Neural-network predictions for real and hypothetical materials:

* Zr2MgSc9 (P4/mmm, No. 123): ML-r2SCAN predicted band gap with SOC 0.00 eV